These calculated values have been blurred a little, so none is exact.

The approximate r2SCAN+rVV10 with HSE06 band edges value of the conduction band offset of In2Se3-oct with respect to SbI3 for 1L-In2Se3-oct/1L-SbI3 is about -1.33 eV.
If you need the conduction band offset of Sb2Te3 with respect to PtO2 for 1L-Sb2Te3/1L-PtO2, approximate r2SCAN+rVV10 with HSE06 band edges gives -0.2 eV.
In this work, the conduction band offset of In2Se3-tet with respect to WTe2 for 1L-In2Se3-tet/1L-WTe2 at the approximate r2SCAN+rVV10 with HSE06 band edges level is about -0.29 eV.
Here the conduction band offset of WTeS with respect to MoSi2N4 for 1L-WTeS/1L-MoSi2N4 is given by approximate r2SCAN+rVV10 with HSE06 band edges as about -0.38 eV.
What does approximate r2SCAN+rVV10 with HSE06 band edges give for the conduction band offset of HfSeS with respect to WS2 of 1L-HfSeS/1L-WS2? -0.79 eV.
Next is 1L-HfSe2/1L-MoxW1−xTe2 (x = 0.5), where approximate r2SCAN+rVV10 with HSE06 band edges puts the conduction band offset of HfSe2 with respect to Mo0.5W0.5Te2 at -1.57 eV.
Note that the approximate r2SCAN+rVV10 with HSE06 band edges conduction band offset of In2Se3-tet with respect to PbBi2Te4 for 1L-In2Se3-tet/1L-PbBi2Te4 is 0.7 eV.
Q: What is the approximate r2SCAN+rVV10 with HSE06 band edges conduction band offset of PtSTe with respect to ZrS2 for 1L-PtSTe/1L-ZrS2 (remark: unreliable, as it has next to no gap)? A: 0.48 eV.
Method: approximate r2SCAN+rVV10 with HSE06 band edges; property: conduction band offset of ZrSe2 with respect to Mo0.75W0.25S2; structure: 1L-ZrSe2/1L-MoxW1−xS2 (x = 0.75); value: about -0.98 eV.
The approximate r2SCAN+rVV10 with HSE06 band edges conduction band offset of Bi2Se3 with respect to SnSe2 for 1L-Bi2Se3/1L-SnSe2 is -0.36 eV.
The approximate r2SCAN+rVV10 with HSE06 band edges functional places the conduction band offset of Sb2Te2Se with respect to MoS2 for 1L-Sb2Te2Se/1L-MoS2 at about -0.18 eV.
In approximate r2SCAN+rVV10 with HSE06 band edges, the conduction band offset of WSeTe with respect to phosphorene associated with 1L-WSeTe/1L-phosphorene is about 0.64 eV.
For the conduction band offset of GeBi2Te4 with respect to WSe2 of 1L-GeBi2Te4/1L-WSe2, approximate r2SCAN+rVV10 with HSE06 band edges yields -1.0 eV.
We report the approximate r2SCAN+rVV10 with HSE06 band edges conduction band offset of MoSe2 with respect to SiH for 1L-MoSe2/1L-SiH as -0.57 eV.
The approximate r2SCAN+rVV10 with HSE06 band edges data give the conduction band offset of ZrNBr with respect to Bi2Te3 for 1L-ZrNBr/1L-Bi2Te3 as 0.36 eV.
Result for 1L-SnSe/1L-BiBrTe, approximate r2SCAN+rVV10 with HSE06 band edges level, conduction band offset of SnSe with respect to BiBrTe: 1.44 eV.
For 1L-MgAl2S4/1L-ZrS3, the conduction band offset of MgAl2S4 with respect to ZrS3 expected from approximate r2SCAN+rVV10 with HSE06 band edges is 1.06 eV.
Next is 1L-CdBr2/1L-WSi2N4, where approximate r2SCAN+rVV10 with HSE06 band edges puts the conduction band offset of CdBr2 with respect to WSi2N4 at about -1.1 eV.
